Ce2NiGe3 (space group P6/mmm, #191), (21-30) surface plane by ML-RPBE => ΔE_H (RPBE) -0.38 eV
Ti3Fe2Si3 (space group Cmcm, #63), (010) surface plane by ML-RPBE => ΔE_N (RPBE) -1.18 eV